# Values estimated by a neural network for possibly hypothetical materials (not calculations)

ML-r²SCAN with HSE06 band edges predicts that K on Ba's site in BaAgSF (space group P4/nmm) (in the growth that favours it most) (remark: further charges may be stable) has an E_form (E_F at midgap) of -0.3 eV.
ML-r²SCAN+rVV10 with HSE06 band edges gives Te(Ga) in AgGa3Sb2Te2 (space group P-4m2) (defect formation energy minimized over growth conditions) (remark: further charges may be stable) an E_form (E_F at midgap) of 1.8 eV.
ML-r²SCAN+rVV10 with HSE06 band edges gives Cl(Se) in Ba2BiInSe5 (space group Cmc21) (defect formation energy minimized over growth conditions) (remark: further charges may be stable) an E_form (E_F at midgap) of 0.4 eV.
ML-r²SCAN with HSE06 band edges gives S(Y) in Y4As2S3 (space group P2/m) (defect formation energy minimized over growth conditions) (remark: further charges may be stable) an E_form (E_F at midgap) of 3.5 eV.
ML-r²SCAN with HSE06 band edges predicts that Li on Sn's site in Mg2SnGeP4 (space group I-4) (in the growth that favours it most) (remark: further charges may be stable) has an E_form (E_F at midgap) of 2.3 eV.
ML-r²SCAN with HSE06 band edges predicts that Mo(i) in Co2MoN4 (space group I-42d) (defect formation energy minimized over growth conditions) (remark: further charges may be stable) has an E_form (E_F at midgap) of 3.5 eV.
ML-r²SCAN with HSE06 band edges predicts that P(Si) in Cu2HgSiTe2S2 (space group C2) (defect formation energy minimized over growth conditions) (remark: further charges may be stable) has an E_form (E_F at midgap) of 1.5 eV.
ML-r²SCAN+rVV10 with HSE06 band edges predicts that Va(Te) in NaGaTeSe (space group Cc) (defect formation energy minimized over growth conditions) (remark: further charges may be stable) has an E_form (E_F at midgap) of 1.9 eV.
ML-r²SCAN with HSE06 band edges predicts that Va(O) in CsSrAs3O9 (space group R3) (defect formation energy minimized over growth conditions) (remark: further charges may be stable) has an E_form (E_F at midgap) of 0.8 eV.
ML-r²SCAN with HSE06 band edges gives C(Ge) in GeSi3 (space group P-4m2) (defect formation energy minimized over growth conditions) (remark: further charges may be stable) an E_form (E_F at midgap) of 2.1 eV.
ML-r²SCAN+rVV10 with HSE06 band edges predicts that H(i) in GaTe (space group C2/m) (defect formation energy minimized over growth conditions) (remark: further charges may be stable) has an E_form (E_F at midgap) of 1.6 eV.
an ML model of the study of a defect (r²SCAN, against HSE06's band edges) gives H(i) in Bi2Mo3O12 (space group P21/c) (remark: further charges may be stable) an energy of formation of the defect with the Fermi energy at the gap centre, in the growth limit that favours it of -0.1 eV.
ML-r²SCAN with HSE06 band edges predicts that vanadium incorporated on the Bi sublattice in BiCuPtSe3 (space group P212121) (defect formation energy minimized over growth conditions) (remark: further charges may be stable) has an E_form (E_F at midgap) of 1.6 eV.
ML-r²SCAN with HSE06 band edges predicts that B(S) in Eu3B2S6 (space group C2/c) (defect formation energy minimized over growth conditions) (remark: further charges may be stable) has an E_form (E_F at midgap) of 3.8 eV.
ML-r²SCAN with HSE06 band edges predicts that interstitial H in AgMgF6 (space group P-1) (in the growth that favours it most) (remark: further charges may be stable) has an E_form (E_F at midgap) of 0.0 eV.
ML-r²SCAN+rVV10 with HSE06 band edges gives F(Te) in CdTe (space group F-43m) (defect formation energy minimized over growth conditions) (remark: further charges may be stable) an E_form (E_F at midgap) of 1.3 eV.
an ML model of the study of a defect (r²SCAN, against HSE06's band edges) predicts that Cu(i) in Zn6Cu2SnTeSe7S (space group P-1) (remark: further charges may be stable) has an energy of formation of the defect with the Fermi energy at the gap centre, in the growth limit that favours it of 0.9 eV.
ML-r²SCAN with HSE06 band edges predicts that S(P) in CdP2 (space group Pna21) (defect formation energy minimized over growth conditions) (remark: further charges may be stable) has an E_form (E_F at midgap) of 1.4 eV.
ML-r²SCAN with HSE06 band edges predicts that H(i) in MgS4 (space group P41212) (defect formation energy minimized over growth conditions) (remark: further charges may be stable) has an E_form (E_F at midgap) of 1.4 eV.
ML-r²SCAN with HSE06 band edges predicts that Be on Ag's site in AgBe2GaS4 (space group I-42m) (in the growth that favours it most) (remark: further charges may be stable) has an E_form (E_F at midgap) of 0.8 eV.
ML-r²SCAN with HSE06 band edges gives Hg(Cd) in CdSiAsP (space group Cc) (defect formation energy minimized over growth conditions) (remark: further charges may be stable) an E_form (E_F at midgap) of 0.1 eV.
ML-r²SCAN with HSE06 band edges predicts that F(i) in CsMgF3 (space group P63/mmc) (defect formation energy minimized over growth conditions) (remark: further charges may be stable) has an E_form (E_F at midgap) of 1.1 eV.
ML-r²SCAN with HSE06 band edges gives Va(Te) in Mg2Zn3Te5 (space group C2) (defect formation energy minimized over growth conditions) (remark: further charges may be stable) an E_form (E_F at midgap) of 2.5 eV.
an ML model of the study of a defect (r²SCAN, against HSE06's band edges) predicts that Cu(i) in Rb2NaScBi2 (space group Ibam) (remark: further charges may be stable) has an energy of formation of the defect with the Fermi energy at the gap centre, in the growth limit that favours it of 1.1 eV.